formula & space group & method & predicted energy gap [eV] \\
\hline
Ti3NbSi2N2 & R-3m, rhombohedral & ML-PBEsol & 0.00 \\
Sr2Mg5Si8O22F2 & C2/m, monoclinic & ML-r²SCAN & 5.82 \\